Machine-learning estimates (not calculations).

Calculations on orthorhombic sodium calcium phosphate (NaCaPO4) (No. 33) with ML-r²SCAN yield a max. shear d coefficient of 5.4 pC/N.
With ML-r²SCAN, we obtain for orthorhombic SrAl2SiO3P2 (No. 19) a max. shear d coefficient of 6.6 pC/N.
Calculations on orthorhombic InAl2P3 (No. 36) with ML-r²SCAN yield a max. shear d coefficient of 1.06 pC/N.
Calculations on cubic Hf3Sb4 (No. 220) with ML-r2SCAN+rVV10 and r2SCAN yield a max. shear d coefficient of 13.5 pC/N.
With ML-r2SCAN+rVV10 and r2SCAN, we obtain for tetragonal MgGa2Te4 (No. 82) a max. shear d coefficient of 5.0 pC/N.
Calculations on hexagonal NaRaBi (No. 189) with ML-r2SCAN+rVV10 and r2SCAN yield a max. shear d coefficient of 6.2 pC/N.
With ML-r2SCAN and HSE06, we obtain for orthorhombic Nb3CuTeO12 (No. 21) a max. shear d coefficient of 13.8 pC/N.
With ML-r2SCAN+rVV10 and r2SCAN, we obtain for tetragonal AgInSiS4 (No. 82) a max. shear d coefficient of 17.4 pC/N.
Calculations on cubic Mg3ZnSe4 (No. 215) with ML-r2SCAN+rVV10 and r2SCAN yield a max. shear d coefficient of 7.3 pC/N.
Calculations on monoclinic Sr2CuRh3O8 (No. 8) with ML-PBEsol+U yield a max. shear d coefficient of 49 pC/N.
Calculations on triclinic MnTeTi2O6 (No. 1) with ML-PBEsol+U yield a max. shear d coefficient of 32.0 pC/N.
With ML-r²SCAN, we obtain for orthorhombic K2BaGeO4 (No. 31) a max. shear d coefficient of 51 pC/N.